amorphous GeAlOxNy (Ge:Al = 74:26, O:N = 67:33) was studied in ML-r2SCAN meta-GGA (remark: a learned potential made the glass), where its formation energy per atom (ΔEf) equals -1.8 eV/atom.
Within ML-r2SCAN+D3, amorphous Ge₀.₀₉As₀.₂₆Sb₀.₂₄Te₀.₁₄Se₀.₂₇ (remark: a learned potential made the glass) is found to have a formation energy per atom (ΔEf) of 0.0 eV/atom.
amorphous Ge₀.₂₃As₀.₂₅Se₀.₅₂ was studied in ML-r2SCAN+D3 (remark: a learned potential made the glass), where its formation energy per atom (ΔEf) equals -0.1 eV/atom.
Within ML-r2SCAN meta-GGA, amorphous Si55Y36Sr9 oxynitride with 27% N (remark: a learned potential made the glass) is found to have a formation energy per atom (ΔEf) of -2.8 eV/atom.
amorphous Bi₀.₂₁As₀.₁₃Te₀.₄₈Se₀.₁₈ was studied in ML-r2SCAN+D3 (remark: a learned potential made the glass), where its formation energy per atom (ΔEf) equals -0.1 eV/atom.
amorphous SiTaOxNy (Si:Ta = 68:32, O:N = 64:36) was studied in ML-r2SCAN meta-GGA (remark: a learned potential made the glass), where its formation energy per atom (ΔEf) equals -2.1 eV/atom.
amorphous As₀.₁₅Se₀.₈₅ was studied in ML-r2SCAN+D3 (remark: a learned potential made the glass), where its formation energy per atom (ΔEf) equals 0.1 eV/atom.
Within ML-r2SCAN meta-GGA, amorphous Si₀.₇₆Ta₀.₂₄O₂.₁₂ (remark: a learned potential made the glass) is found to have a formation energy per atom (ΔEf) of -2.9 eV/atom.
amorphous Al₀.₆₇Sc₀.₁₉Si₀.₁₁Sr₀.₀₃O₁.₅₄ was studied in ML-r2SCAN meta-GGA (remark: a learned potential made the glass), where its formation energy per atom (ΔEf) equals -3.2 eV/atom.
amorphous SiMgOxNy (Si:Mg = 73:27, O:N = 68:32) was studied in ML-r2SCAN meta-GGA (remark: a learned potential made the glass), where its formation energy per atom (ΔEf) equals -2.3 eV/atom.
Within ML-r2SCAN+D3, amorphous Ge24Sb31Te35Se10 (remark: a learned potential made the glass) is found to have a formation energy per atom (ΔEf) of 0.0 eV/atom.
amorphous Sr61Sb39 oxynitride with 24% N was studied in ML-r2SCAN meta-GGA (remark: a learned potential made the glass), where its formation energy per atom (ΔEf) equals -2.1 eV/atom.